To the reader: each result here is what a machine-learned model estimates the named functional would give, not a calculation or measurement. Some random noise has been added.

The predicted pair binding energy (energy of the isolated neutral defects minus that of the neutral pair) for the As_S substitutional defect with Li substituting for Mo as its nearest neighbour in bulk 2H-MoS2, using ML-estimated HSE06, is 0.21 eV.
ML-estimated HSE06 | W at an interstitial site and Sb occupying one Se site on neighbouring sites in WSe2 (P63/mmc) | pair stabilization energy (energy saved by combining two neutral defects into a neutral complex) | 1.3 eV
Within ML-estimated HSE06, the defect-defect binding energy for La on the Mg sublattice and a single La atom replacing Mg on neighbouring sites in MgO (remark: all defects neutral) comes to 0.0 eV.
What does ML-estimated HSE06 give for the binding energy of the 1NN complex of Ta at a site normally held by Ca with the Ca monovacancy in CaF2 (Fm-3m) (remark: all defects neutral)? 7.90 eV.
The predicted association energy (energy released on pairing, with all species neutral) for N on the O sublattice next to the Cr interstitial in crystalline InGaZnO4, with Ga and Zn ordered in rows, using ML-estimated HSE06, is about 3.3 eV.
For the nearest-neighbour configuration of an interstitial Nb atom and Al occupying one Ca site in CaF2 (Fm-3m), ML-estimated HSE06 gives the binding energy (drop in energy from two distant neutral defects to one neutral pair) as 0.8 eV.
Q: What is the ML-estimated HSE06 neutral binding energy (referenced to the two isolated neutral defects, positive if pairing is favoured) for Cl substituting for S paired with the Zr_i defect at nearest-neighbour distance in WS2 (P63/mmc)? A: 0.7 eV.
This section concerns a single N interstitial immediately neighbouring interstitial Mn in β-Si3N4 (remark: all defects neutral), whose binding energy in ML-estimated HSE06 is 5.2 eV.
When a defect pair in zinc-blende CdTe with Sb at a site normally held by Te next to B on the Cd sublattice is treated with ML-estimated HSE06, the neutral-state binding energy is about 1.7 eV.
The ML-estimated HSE06 number for the defect binding energy (pair and separate parts all uncharged, positive means bound) of the 1NN complex of Hf occupying one Si site with Pd at an interstitial site in zircon, ZrSiO4 is about 0.84 eV.
